Estimates, from a fitted model

Columns: ML-estimated elastic constant C44 [gigapascals]; ML-estimated bulk modulus K [GPa]; ML-estimated volume per atom [Å³/atom]; ML-estimated Young's modulus [GPa]
Sr<sub>0.9</sub>Ba<sub>0.1</sub>HF (P4/nmm) | 27.9 47.9 16.44 70
Cd1 Na1 O4 Sb1 | 51 106 12.67 122
Mg<sub>0.9</sub>Hg<sub>0.1</sub>S | 41.9 72 18.35 101
silver monohydride | 23.1 55 11.25 52
As1 In1 S4 | 19.4 20.7 24.7 29.2
Cr2 K3 O8 Rb1 | 11.4 27.9 17.25 32.8
scandium(III) bromide | 6.5 15.5 30.5 25.9
ordered Cs<sub>0.5</sub>Rb<sub>0.5</sub>Cl | 5.6 17.1 35.8 21.6
NdPdClO6 | 33.4 76 13.79 77
BaFe<sub>1.98</sub>Zn<sub>0.02</sub>O<sub>4</sub> | 36.0 82 15.37 86
Ba6 F32 Ni9 Zn1 | 27.7 65 13.30 82
Li3RbCr2O8 (P-3m1) | 17.5 32.0 14.40 42.6
Tb<sub>0.48</sub>La<sub>0.52</sub> (P6<sub>3</sub>/mmc) | 18.1 33.6 34.3 44.2
In<sub>0.8</sub>Al<sub>0.2</sub>Sb | 31.2 48.6 32.9 59
ZrF2 | 36.1 85 13.06 106
sulfur hexachloride | 3.92 7.7 26.9 10.7
NaLuSe2 | 26.4 43.6 24.6 69
Al2 Si1 | 30.3 77 18.08 91
AlTlS2 | 14.2 33.2 24.1 40.5
Mn<sub>3</sub>Al<sub>2</sub>Si<sub>2.76</sub>Ge<sub>0.24</sub>O<sub>12</sub> | 97 178 9.82 232
Ta<sub>0.86</sub>P<sub>0.14</sub> | 98 231 17.05 258
Cl6 Tl2 W1 | 10.2 20.3 26.3 23.5
Dy<sub>4</sub>Ga<sub>12</sub>In<sub>0.01</sub>Pd<sub>0.99</sub> | 54 87 18.63 138
Os<sub>0.5</sub>Fe<sub>0.5</sub> | 215 299 12.75 443